crystal	space group	functional	formation enthalpy [eV per atom]
Cu2AuGeSe4	I-42m	ML-r2SCAN	-0.20
Ga3Mn4Sc2As3	Cmcm	ML-PBEsol	-0.47
EuLiAsS3	P21/c	ML-r2SCAN	-1.31
Al5TiHfO15	P-3m1	ML-r2SCAN	-2.75
ScRa3O4	R-3m	ML-r2SCAN	-2.75
Cr3FeTa2	P-3m1	ML-r2SCAN	0.11
InCu2BaGe	P4/nmm	ML-r2SCAN	-0.29
InCu2Sr4	Cmmm	ML-r2SCAN	-0.15
Y3BiS6	P63/mcm	ML-HSE06	-1.77
Co3Cu2O5	R3m	ML-r2SCAN+U	-1.06
TmCaTe2AsSe2	C222	ML-r2SCAN	-1.29
Ti4La3LiO12	Cm	ML-r2SCAN+rVV10	-3.52
Co4CrV3Ti2Li3Ge5	Imm2	ML-r2SCAN+rVV10	-0.40
SnRhMgLi	F-43m	ML-r2SCAN	-0.52
Ca2TiMn3Si4	P-4m2	ML-r2SCAN	-0.50
Ti3Ni3Pt2	Pmmm	ML-r2SCAN	-0.64